Values estimated by a neural network for known or invented materials

compound & space group & case & functional & remark & result \\
\hline
trigonal SrMg$_{2}$Os$_{6}$O$_{18}$ & P$\bar{3}$1m, #162 & - & ML-r2SCAN & - & high-frequency dielectric constant ε$_{∞}$ 9.4 \\
trigonal SrCa$_{3}$Al$_{3}$CoF$_{24}$ & P312, #149 & - & ML-r2SCAN & - & rigidity modulus 21.2 GPa \\
2L-AgGa$_{2}$Te$_{2}$O$_{6}$F$_{6}$ & - & - & ML-r2SCAN+rVV10 & this method failed a lab check & work of separation 0.467 J m⁻² \\
tetragonal Ti$_{2}$RuGa$_{2}$ & P4/mbm, #127 & - & ML-r2SCAN & - & estimated band gap 0.00 eV \\
Al$_{x}$Ga$_{1-x}$N (x = 0.375)/In$_{0.125}$Al$_{0.75}$Ga$_{0.125}$N heterojunction, pseudomorphic on GaN(0001) & - & - & ML-HSE06 + SOC & this method failed a lab check & valence band step from the second layer to the first layer 0.11 eV \\
tetragonal Hf$_{3}$Si$_{2}$ (100) contact on orthorhombic Sb$_{2}$S$_{3}$ (100) & - & - & ML-r2SCAN+rVV10 with HSE06 band edges & this method failed a lab check & electron injection barrier 0.70 eV \\
RuPS & P21/c & Te on S's site & ML-HSE06 & further charges may be stable & (0/-1) charge transition level above the VBM 1.13 eV \\
monoclinic Sc$_{3}$Bi$_{2}$Se(31$\bar{1}$) surface & C2/m, #12 & - & ML-r2SCAN+rVV10 & - & specific surface energy 0.61 J m⁻² \\
orthorhombic BiMg$_{2}$VO$_{6}$ & Cmcm, #63 & Bi/Mg site exchange, charge: 0 & ML-r2SCAN & - & formation energy of a pair of neighbouring anti-site defects 1.95 eV \\
hexagonal BeTe & P6$_{3}$mc, #186 & Li$_{Be}$ center & ML-r2SCAN with HSE06 band edges & further charges may be stable & (0/-1) charge transition level above the VBM 0.09 eV \\
In$_{x}$Ga$_{1-x}$As (x = 0.0625)/Al$_{x}$Ga$_{1-x}$As (x = 0.8125) heterojunction, pseudomorphic on AlAs(001) & - & - & ML-HSE06 + SOC & this method failed a lab check & valence band step from the second layer to the first layer 0.50 eV \\
hexagonal Ba$_{3}$Mg$_{2}$Cd$_{3}$ & P6$_{3}$/mcm, #193 & - & ML-r2SCAN & - & estimated band gap 0.00 eV \\
PtBi2 on AlGaN2(10-10) & - & - & ML-r2SCAN with HSE06 band edges & this method failed a lab check & electron injection barrier 2.13 eV \\
orthorhombic Ag$_{3}$SbS$_{4}$ & Pmn2$_{1}$, #31 & V$_{S}$ center, at the chemical potential limit most favorable to the defect & ML-r2SCAN with HSE06 band edges & further charges may be stable & midgap formation energy 0.65 eV \\
Si-Zr-Ti-O-N glass (cation ratio Si:Zr:Ti = 77:16:7, N/(N+O) = 0.17) & - & - & ML-r2SCAN & a learned potential made the glass & static relative permittivity ε$_{r}$ 6.87 \\
InScPtO6 & P-31c & - & ML-HSE06 & - & estimated band gap 0.00 eV \\
monoclinic BaCuTeF & P2$_{1}$/m, #11 & - & ML-HSE06 & - & estimated band gap 2.12 eV \\
amorphous Ge30Sb31Se39 & - & - & ML-r2SCAN & a learned potential made the glass & static relative permittivity ε$_{r}$ 26.4 \\
cubic Fr$_{2}$LiTlF$_{6}$(100) surface & Fm$\bar{3}$m, #225 & - & ML-r2SCAN+U+rVV10 & - & specific surface energy 0.44 J m⁻² \\
trigonal CsBe$_{2}$SbF$_{8}$(10$\bar{1}$0) surface & P$\bar{3}$, #147 & - & ML-r2SCAN+rVV10 & - & ionisation energy 7.29 eV \\
trigonal Ni$_{2}$ZnGe$_{2}$ & P$\bar{3}$m1, #164 & - & ML-r2SCAN, quasi-harmonic to first order & - & mean linear thermal expansion coefficient at 300 K from r2SCAN 14.3 ppm/K \\
InAs/GaAs$_{1-x}$Sb$_{x}$ (x = 0.125) heterojunction, pseudomorphic on GaAs(110) & - & - & ML-HSE06 + SOC & this method failed a lab check & valence band step from the second layer to the first layer 0.21 eV \\
monoclinic V$_{2}$CrPd$_{8}$ & C2/m, #12 & - & ML-r2SCAN & - & estimated band gap 0.00 eV \\
SiAlTiO$_{x}$ glass (Si:Al:Ti = 46:41:13) & - & - & ML-r2SCAN+rVV10 & a learned potential made the glass & mass density (ρ) 2.72 g cm⁻³ \\
monoclinic TiGe$_{9}$O$_{20}$ & C2/m, #12 & Ge/Ti site exchange, charge: 0 & ML-r2SCAN & - & formation energy of a pair of neighbouring anti-site defects -0.15 eV \\
Pmmn Ag3Sn(001) on P63/mmc BaNiO3(10-10) & - & - & ML-r2SCAN+rVV10 & this method failed a lab check & work of separation 0.66 J m⁻² \\
orthorhombic LaScC & Pmmn, #59 & - & ML-BEEF-vdW & - & heat of formation -0.32 eV atom⁻¹ \\
In$_{x}$Ga$_{1-x}$As (x = 0.1875)/In$_{0.4375}$Ga$_{0.5625}$As$_{0.1875}$P$_{0.8125}$ heterojunction, pseudomorphic on GaAs(001) & - & - & ML-HSE06 + SOC & this method failed a lab check & valence band step from the second layer to the first layer 0.42 eV \\
cubic CaIn$_{5}$O$_{8}$ & F$\bar{4}$3m, #216 & - & ML-HSE06 & - & estimated band gap 0.00 eV \\
RbLiMoO4 & P31c & - & ML-r2SCAN & - & ε$_{s}$ 5.57 \\
orthorhombic Ba$_{4}$Ag$_{3}$Si & Pmm2, #25 & - & ML-r2SCAN & - & Drude plasma frequency 2.14 eV \\
monoclinic Zn$_{3}$H$_{4}$ & P2$_{1}$/m, #11 & - & ML-GW (G0W0 from r2SCAN) & - & estimated band gap 3.26 eV \\